To the reader: each result here is what a machine-learned model estimates the named functional would give, not a calculation or measurement. Some random noise has been added.

For the Au(001)/spinel-type MgGa2O4(001) interface with Mg impurities at 4.3e14 cm⁻² (remark: this method failed a lab check: a work of adhesion's change between two substrates), we find the estimated r2SCAN+rVV10 relaxed adhesion energy (work per area to split the interface, minimized over which surface keeps the impurity) to be about 1.85 J/m².
Estimated r2SCAN+rVV10 puts the interfacial work of separation for the RuAl(110)/Y-ended aluminium diboride-type YB2(11-21) interface with Cl impurities at 8.4e14 cm⁻² (remark: this method has passed no lab check, and failed one on pairs that react) at 0.6 J/m².
For the amorphous Zr0.9Y0.1O1.95/Si(001) heterointerface hosting In at a site normally held by Si (remark: an idealized interface; a learned potential made the glass), the interfacial segregation energy (energy at the preferred interface site, taking the semiconductor interior as zero) at the estimated r2SCAN level of theory is about 0.02 eV.
For a single O interstitial attached to the Si2V complex in germanium (remark: all defects neutral), the interstitial trapping energy expected from estimated HSE06 is 3.09 eV.
At the estimated HSE06 level, the pair binding energy (energy of the isolated neutral defects minus that of the neutral pair) for a single O vacancy next to As occupying one Ti site in anatase TiO2 is 0.7 eV.
Estimated r2SCAN | the Ba(110)/CuAl2-type Ta2Si(112) stack with a sheet density of 8.4e14 B atoms per cm² between the layers (remark: not checked against measurements) | film-substrate work of separation (including relaxation, with the impurity remaining on the surface where it is more stable) | 2.0 J/m2
